compound & functional & remark & average bond length [angstrom] \\
\hline
amorphous Si63B31Al6 oxide & ML-r2SCAN+rVV10 & a learned potential made the glass & 1.56 \\
amorphous Zr75N25 at 2.403 g/cm³ & ML-r2SCAN+rVV10 & a learned potential made the glass & 2.59 \\